Surrogate-model predictions

ML-estimated r²SCAN+rVV10 predicts that Sc4C3(100) with a Hf3Te2(001) overlayer (remark: this method failed a lab check: work of separation) has a work of separation W_sep of 1.21 J/m².

ML-estimated r²SCAN+rVV10 predicts that SrAg5(0001) with a Ta2Ni(110) overlayer has a work of separation W_sep of 2.94 J/m².

ML-estimated r²SCAN+rVV10 predicts that ScGe2(010) with an Er(10-10) overlayer has a work of separation W_sep of 3.17 J/m².

ML-estimated r²SCAN+rVV10 predicts that R-3m RbLuS2(0001) on Fm-3m KBr(100) has a work of separation W_sep of 0.13 J/m².

ML-estimated r²SCAN+rVV10 predicts that tetragonal GeO2(110) with an AgScO2(0001) overlayer has a work of separation W_sep of 0.83 J/m².

ML-estimated r²SCAN+rVV10 gives Ba2ZnSb2(010) with a Ta3Al2C(100) overlayer (remark: this method failed a lab check: work of separation) a work of separation W_sep of 1.76 J/m².

ML-estimated r²SCAN+rVV10 gives P4/mmm CoPt(001) on P63/mmc Re(0001) a work of separation W_sep of 4.85 J/m².

ML-estimated r²SCAN+rVV10 predicts that Pd3Sn(111) with a Hf(0001) overlayer has a work of separation W_sep of 4.11 J/m².

ML-estimated r²SCAN+rVV10 gives I-42d AgAlTe2(110) on F-43m ScNiSb(110) a work of separation W_sep of 1.61 J/m².

ML-estimated r²SCAN+rVV10 gives InGaAs2(100) [zincblende (110)] with a ScAl3(100) overlayer (remark: this method failed a lab check: work of separation) a work of separation W_sep of 1.36 J/m².

ML-estimated r²SCAN+rVV10 predicts that CrSBr(001) with a Rb2SnCl6(100) overlayer has a work of separation W_sep of 0.16 J/m².

ML-estimated r²SCAN+rVV10 predicts that PdSe2(001) with an As2Se3(010) overlayer has a work of separation W_sep of 0.33 J/m².